Predictions of a model fitted to DFT (not first-principles results):

With ML-r2SCAN+rVV10 with HSE06 band edges, we obtain for a film of Mo(110) on PbO(001) an electron barrier of 0.60 eV.
With ML-r²SCAN, we obtain for the AlNb/amorphous HfO2 interface, with 2 interfacial O atoms per nm² (remark: a learned potential made the glass; this method failed a lab check) an effective work function of 3.78 eV.